1. amorphous Ti43Ni36Zr21: ML-r2SCAN (remark: a learned potential made the glass) density 6.40 g/cm³
2. amorphous Al65Si18Ni14Co3: ML-r2SCAN (remark: a learned potential made the glass) density 3.85 g/cm³
3. a-Ge0.23As0.35Te0.07S0.35: ML-r2SCAN+rVV10 (remark: a learned potential made the glass) density 3.92 g/cm³
4. a-AlSiOxNy (Al:Si = 73:27, O:N = 73:27): ML-r2SCAN+rVV10 (remark: a learned potential made the glass) density 3.02 g/cm³
5. a-Ni0.27B0.73: ML-r2SCAN (remark: a learned potential made the glass) density 5.81 g/cm³
6. a-In0.51Si0.33Sn0.16O1.745: ML-r2SCAN+rVV10 (remark: a learned potential made the glass) density 5.34 g/cm³
7. a-Zr0.34Hf0.28La0.21Ti0.17O1.895: ML-r2SCAN+rVV10 (remark: a learned potential made the glass) density 6.52 g/cm³
8. amorphous Si59La25B16 oxynitride with 28% N: ML-r2SCAN+rVV10 (remark: a learned potential made the glass) density 3.71 g/cm³
9. a-Si0.41In0.37Ga0.12Sn0.1O1.755: ML-r2SCAN+rVV10 (remark: a learned potential made the glass) density 4.72 g/cm³
10. amorphous Ti57Co16B18Zr9: ML-r2SCAN (remark: a learned potential made the glass) density 5.45 g/cm³
11. a-La0.12Ge0.63S0.25: ML-r2SCAN+rVV10 (remark: a learned potential made the glass) density 4.93 g/cm³
12. a-AlHfOxNy (Al:Hf = 54:46, O:N = 12:88): ML-r2SCAN+rVV10 (remark: a learned potential made the glass) density 6.93 g/cm³
13. amorphous Co83Mo17: ML-r2SCAN (remark: a learned potential made the glass) density 9.26 g/cm³
14. a-Ga0.11Te0.71Se0.18: ML-r2SCAN+rVV10 (remark: a learned potential made the glass) density 5.44 g/cm³
15. Fe0.67Ti0.09B0.24 amorphous alloy: ML-r2SCAN (remark: a learned potential made the glass) density 6.93 g/cm³
16. a-Hf0.65Ti0.28Si0.07O2: ML-r2SCAN+rVV10 (remark: a learned potential made the glass) density 7.54 g/cm³
17. amorphous Hf88Al8Nb4 oxide: ML-r2SCAN+rVV10 (remark: a learned potential made the glass) density 8.95 g/cm³
18. a-W0.94Zr0.03Al0.03O2.925: ML-r2SCAN+rVV10 (remark: a learned potential made the glass) density 5.29 g/cm³
19. amorphous Nb87Ta13 oxide: ML-r2SCAN+rVV10 (remark: a learned potential made the glass) density 4.50 g/cm³
20. amorphous Hf90In7Si3 oxynitride with 50% N: ML-r2SCAN+rVV10 (remark: a learned potential made the glass) density 9.74 g/cm³
21. amorphous Co59Ba41 oxide: ML-r2SCAN+rVV10 (remark: a learned potential made the glass) density 5.47 g/cm³
22. a-In0.09Ge0.43Te0.2Se0.28: ML-r2SCAN+rVV10 (remark: a learned potential made the glass) density 5.29 g/cm³
23. Fe0.65Mo0.12B0.23 amorphous alloy: ML-r2SCAN (remark: a learned potential made the glass) density 7.70 g/cm³
24. a-Al0.42La0.4Ti0.1Nb0.08O1.63: ML-r2SCAN+rVV10 (remark: a learned potential made the glass) density 4.85 g/cm³
25. Fe71Co15Zr14 metallic glass: ML-r2SCAN (remark: a learned potential made the glass) density 7.66 g/cm³
26. a-Zn0.38Sn0.3In0.18Ga0.14O1.46: ML-r2SCAN+rVV10 (remark: a learned potential made the glass) density 6.21 g/cm³
27. amorphous Bi44Ti39Ta17 oxide: ML-r2SCAN+rVV10 (remark: a learned potential made the glass) density 7.10 g/cm³
28. a-Al0.78Hf0.14Si0.08O1.61: ML-r2SCAN+rVV10 (remark: a learned potential made the glass) density 4.24 g/cm³
29. a-Ga0.39Zn0.32Y0.29O1.34: ML-r2SCAN+rVV10 (remark: a learned potential made the glass) density 5.28 g/cm³
30. Fe0.4Co0.37B0.23 amorphous alloy: ML-r2SCAN (remark: a learned potential made the glass) density 7.76 g/cm³
31. a-As0.04Te0.62Se0.34: ML-r2SCAN+rVV10 (remark: a learned potential made the glass) density 5.32 g/cm³
32. a-Bi0.53Ba0.29Si0.18O1.445: ML-r2SCAN+rVV10 (remark: a learned potential made the glass) density 6.55 g/cm³